Neural-network predictions for materials that may not exist:

Calculations on antisite Zr on the K sublattice (ZrK) in K3Li3Zr3Ge4S15 in P2_1/c, no. 14 with ML-r2SCAN+rVV10 with HSE06 band edges (remark: further charges may be stable) yield a charge-state transition level (+1/0) referenced to the VBM of 1.8 eV. With ML-r2SCAN+rVV10, we obtain for the ZrH2(101) [I4/mmm]/SiS2(110) [Ibam] interface, fit 3 (remark: this method failed a lab check) a work of separation of 0.3 J/m^2. With ML-r2SCAN with HSE06 band edges, we obtain for NbRh on Ga2AsP(001) (remark: this method failed a lab check) a Schottky barrier to the conduction band of 1.0 eV. With ML-HSE06 with spin–orbit coupling, we obtain for the GaAs1−xPx (x = 0.125)/Al0.9375Ga0.0625As0.8125P0.1875 heterojunction on GaAs(001) (remark: this method failed a lab check) a valence band discontinuity ΔE_v (positive if higher in GaAs0.875P0.125) of 0.6 eV. With ML-DFT-r2SCAN, we obtain for Sr4YTi5O15 (strontium yttrium titanium oxide) in C2/m, no. 12 a predicted bandgap of 0.0 eV. Calculations on Zn2Ga3Ge5 (zinc gallium germanide) in I4/mmm, no. 139 with ML-DFT-r2SCAN yield a modulus of rigidity (G) of 20 GPa. Calculations on one nitrogen and one magnesium atom with their lattice sites swapped in Mg4C2SN4O in P-1, no. 2 (charge: 0) with ML-DFT-r2SCAN yield a close anti-site pair energy of 6.1 eV. With ML-DFT-r2SCAN, we obtain for Ba2SiAs4 in I-42d an optical dielectric constant of 10.